Estimates, from a fitted model

For each compound: ML-estimated thermal conductivity [W/mK]; ML-estimated bulk modulus [GPa]; ML-estimated volume per atom [Å³ per atom]; ML-estimated elastic modulus [GPa]
Fe2H4Ir2O9: 6.6 138 9.10 149
YCl0.03I2.97: 0.9 13.5 42.4 20.0
Im-3 CePd4P12: 5.7 119 16.93 152
SbPrSe2O: 1.4 59 23.2 69
Al5AgSe8: 1.5 43.2 24.4 53
KCs2ErBr6: 0.54 14.7 38.9 19.7
F-43m PrNiSb: 2.7 84 22.6 107
NaEu2H3O: 2.8 39.6 15.07 64
K4AlSi3SbO11: 1.5 48.9 15.62 66
SrAgS2: 1.1 51 22.8 62
Co(TiSe2)2: 1.6 72 18.55 106
HoGa2.97Al0.03: 39 75 18.87 100
VGaO4: 3.9 111 11.91 144
Cs12Li3Fe7O16: 1.2 37.5 20.1 41.2
Sr2Cd2SiP4: 1.9 58 23.5 85
LaGaSb2: 8 65 27.5 81
GaSbSe4: 1.4 21.9 28.0 31.6
MgBiF: 19 49.9 20.0 53
CdBr: 1.1 21.2 29.2 23.7
Ba0.3Sr0.7SO4: 1.8 60 13.40 63
Sb2InAg: 22 54 25.2 58
SiTe2Se6: 0.77 19.2 28.4 26.4
Al0.9Ga0.1Sb: 18 57 28.9 75
CaSm3Fe3PtO12: 2.2 173 11.97 189